Estimated by a model fitted to DFT

formula, symmetry, case, theory, migration barrier [eV]
Cu2O, Pn-3m, "vanadium migration by the interstitial mechanism, cuprite, charge +5", ML-predicted r2SCAN meta-GGA, 1.08